formula; space group; case; functional; remark; result
Ir₂P on a 3C-SiC(100) substrate; -; -; ML-r2SCAN with HSE06 band edges; this method failed a lab check; electron Schottky barrier 0.56 eV
NbNiIr₂; P4/mmm; -; ML-r²SCAN; without LO-TO splitting; highest Γ-point phonon frequency 234 cm^-1
InGaP₂(100) (P4̄m2) [zincblende (110)] on NbIr(101) (P4/mmm); -; -; ML-r2SCAN+rVV10; this method failed a lab check; interface separation energy 2.65 J m⁻²
LaZn4 on InGaAs2(110); -; -; ML-r²SCAN; -; interfacial energy -0.16 J m⁻²
a-Te-Se-Mg-Sb (34 at.% Se, 22 at.% Mg and 6 at.% Sb, balance Te); -; -; ML-r2SCAN+D3; a learned potential made the glass; estimated band gap excluding tail states 1.36 eV
NdCd(100) (Pm3̄m) on Cu₂WS₄(001) (I4̄2m); -; -; ML-r2SCAN+rVV10; this method failed a lab check; interface separation energy 1.98 J m⁻²
monolayer GaTe on VN(100); -; -; ML-r2SCAN+rVV10 with HSE06 band edges; this method failed a lab check; electron Schottky barrier 0.41 eV
ZrSn; Fm3̄m; -; ML-r2SCAN+rVV10; -; shear modulus μ 28.0 GPa
Pd₃S(110) (Cmcm)/ZnSiN₂(120) (Pna2₁) Schottky contact; -; -; ML-r2SCAN+rVV10 with HSE06 band edges; this method failed a lab check; electron Schottky barrier 2.84 eV
Ta₂Ni₃Se₈; Pbam; -; ML-r²SCAN; -; hole mass 1.85 m_0
Ta₇Tl₃TeSe₁₈; P3m1; -; ML-r2SCAN+rVV10; -; plasma frequency ωp 1.22 eV
BiFeO₃(112̄0) (R3c) on top of MoSe₂(0001) (P6₃/mmc); -; -; ML-r2SCAN+rVV10 with HSE06 band edges; -; VBO (BiFeO₃ relative to MoSe₂) -1.58 eV
Sc₅AsO₄; Immm; -; ML-r²SCAN; -; electrical resistivity at 300 K 47 μΩ cm
junction between Sr₀.₅Pb₀.₅TiO₃ and NaTaO₃ grown on CaTiO₃(001); -; -; an ML model of a dielectric-dependent hybrid + spin-orbit coupling; this method failed a lab check; CBO (NaTaO₃ relative to Sr₀.₅Pb₀.₅TiO₃) 0.43 eV
amorphous N60Si40; -; -; ML-r²SCAN; a learned potential made the glass; density 3.40 g cm⁻³
Zr₂SiO₆(114); I4₁/a; -; ML-r²SCAN; -; surface energy 1.37 J m⁻²
B₄SeSO₄; P1̄; -; ML-DD-r2SCANH with spin-orbit coupling; -; estimated energy band gap 5.36 eV
Cs₂LiInF₆; Fm3̄m; -; ML-r²SCAN; -; estimated energy band gap 6.50 eV
Ba₃PO₂N₂H; C2/c; -; ML-r²SCAN; -; E_f -1.86 eV/atom
Tb₄Dy₂Ga₃N₉; C2/c; -; ML-r2SCAN, without spin-orbit coupling, over all directions; -; me* 0.72 m_0
RuSb₂(110) (Pnnm) on MoSe₂(0001) (P6₃/mmc); -; -; ML-r2SCAN+rVV10; this method failed a lab check; interface separation energy 0.33 J m⁻²
SiAs₄Se₈; F4̄3m; boron on the silicon site (B_{Si}), optimal growth conditions for forming the defect; ML-r2SCAN+rVV10 with HSE06 band edges; further charges may be stable; defect formation energy E^f for a mid-gap Fermi level 0.24 eV
a-SiB₃.₁₆₇ (2.350 g/cc); -; -; ML-r2SCAN+rVV10; a learned potential made the glass; Young's modulus 220 GPa
Ga₂SbP(110); I4̄2d; from the bulk band edges; ML-HSE06; -; E_vac − E_VBM 5.15 eV
FeCoSi(013); Pnma; -; ML-r²SCAN; -; WF 4.74 eV
Cd3Zn7Cl16; P-1; -; ML-r²SCAN; -; electronic dielectric permittivity εel (r2SCAN meta-GGA) 3.37
Pb₃Os on amorphous Al₂O₃; -; -; ML-r²SCAN; a learned potential made the glass; work of separation W_sep without relaxation 0.23 J m⁻²
NaMg2AgF6; P1; -; ML-r²SCAN; -; hole mass 14.6 m_0
a-SiO₂/(Sr,Ta)Ox/a-HfO₂ (Sr:Ta = 75:25 in the interlayer); -; -; ML-r²SCAN; "a learned potential made the glass; this method failed a lab check; the HfO2 is largely crystalline"; threshold voltage shift ΔVth -0.932 V
Cr(110) on LaGaO3(120) (orthorhombic perovskite structure); -; -; ML-r2SCAN+rVV10 with HSE06 band edges; -; electron Schottky barrier 1.78 eV
Pnma YCuS2(100) on P4/nmm LaSF(001), fit 2; -; -; ML-r2SCAN+rVV10 with HSE06 band edges; -; VBO (YCuS₂ relative to LaSF) 1.09 eV
Cu4TiAlRh4O11; P3m1; -; ML-r2SCAN+U; -; B0 191 GPa